Estimates, from a fitted model

Table. ML-estimated incompressibility [GPa].
Ag4Sb3Mo2O8F9: 40
Ba2CuS3: 50
Cr0.03Fe2.97N1.1: 160
Ga6As: 55
V2GeO6: 200
CuMoO3: 130
MnAg2CO6: 50
Hf5P3: 160
K0.95Ni0.05CdF3: 58
Ti0.46Ru0.54O2 [P42/mnm]: 240
RuS1.176O0.784: 210
LaCrP3: 110
V2Cu: 170
W3Pd2S: 240
Sb3.9V0.1Te3 [R-3m]: 38
InV4Sn8: 80